Machine-learning estimates, not calculations

ML-estimated r²SCAN+rVV10 predicts that a film of rhombohedral Ga₂O₃(0001) on SrIn₂P₂(0001) has a work of separation of 1.25 J/m².
ML-estimated r²SCAN+rVV10 gives a film of monoclinic MoO₂(100) on IrGe(011) a work of separation of 1.11 J/m².
ML-estimated r²SCAN+rVV10 predicts that a film of cubic C(111) on InI(010) has a work of separation of 1.15 J/m².
ML-estimated r²SCAN+rVV10 gives a film of NiSi(111) on MoSe₂(0001) (remark: this method failed a lab check: work of separation) a work of separation of 1.09 J/m².
ML-estimated r²SCAN+rVV10 predicts that a film of LuPd(111) on RuAl(110) has a work of separation of 3.42 J/m².
ML-estimated r²SCAN+rVV10 predicts that a film of MoSi₂(110) on AgScO₂(011̄2) (remark: this method failed a lab check: work of separation) has a work of separation of 1.48 J/m².
ML-estimated r²SCAN+rVV10 gives a film of Hf₅Al₃N(101̄1) on RbO(001) (remark: this method failed a lab check: work of separation) a work of separation of 0.3 J/m².
ML-estimated r²SCAN+rVV10 gives P63/mmc Ta3AlC2(0001) on Pm-3n Nb3Ge(100) a work of separation of 4.85 J/m².
ML-estimated r²SCAN+rVV10 predicts that a film of Cu₃Ge(001) on Nb(100) has a work of separation of 3.61 J/m².
ML-estimated r²SCAN+rVV10 predicts that a film of CoSn₂(110) on Pt(100) has a work of separation of 3.61 J/m².
ML-estimated r²SCAN+rVV10 predicts that Pb(001)/MoO₂(010) (remark: this method has passed no lab check, and failed one on pairs that react) has a work of separation of 0.63 J/m².
ML-estimated r²SCAN+rVV10 predicts that Fd-3m CoCr2O4(100) on I4/mcm Ba3TiS5(001) has a work of separation of 1.96 J/m².